# Neural-network predictions for known or invented materials

| compound | space group | theory | absorptive part of the interband relative permittivity at 1 eV |
|---|---|---|---|
| Zr12IrAu6 | R-3 | ML-DFT (r2SCAN) | 42 |
| ScCu intermetallic | Pnma | ML-DFT (r2SCAN) | 41 |
| Mg2Ni3In2 intermetallic | R-3m | ML-DFT (r2SCAN) | 32 |
| Hf4MgIn4Ga7 intermetallic | Pmm2 | ML-DFT (r2SCAN) | 36 |